Output of a DFT surrogate for real and hypothetical materials (not simulated directly):

When non-crystalline Se47Si43Ge10 is calculated with an ML model of a learned potential, the density is 3.5 g/cc.

When P4/nmm LaOCl (001) on a Pnma ScAlO3 (100) substrate is calculated with ML-r2SCAN+rVV10 with HSE06 band edges, the VBO (LaOCl − ScAlO3) is -0.1 eV.

We ran ML-r2SCAN+rVV10 on Fm-3m MgSe (100) covered by Pnna GeAsSe (001) (remark: this method failed a lab check) and found that its work of interfacial separation is 0.3 J m⁻².

When a hydrogen interstitial (H_i) in LiNbO2 (R3m, No. 160) (in the growth that favours it most) is calculated with ML-r2SCAN with HSE06 band edges (remark: further charges may be stable), the formation energy with the Fermi level at midgap is 2.8 eV.

We ran ML-r2SCAN+rVV10 on amorphous Hf61Zr39 oxynitride with 39% N (remark: a learned potential made the glass) and found that its density is 8.3 g/cc.

When the interface of AgTaO3 with BaGe0.75Sn0.25O3 grown on SrTiO3(001) is calculated with an ML model of a dielectric-dependent hybrid + spin-orbit coupling (remark: this method failed a lab check), the VBO (AgTaO3 − BaSn0.25Ge0.75O3) is 0.4 eV.

We ran ML-r2SCAN on Ra2WMoO8 (I-4, No. 82) and found that its ε_∞ (r2SCAN) is 3.3.

We ran ML-r2SCAN+D3 on non-crystalline As52Se48 (remark: a learned potential made the glass) and found that its predicted band gap E_g excluding band-tail states is 1.6 eV.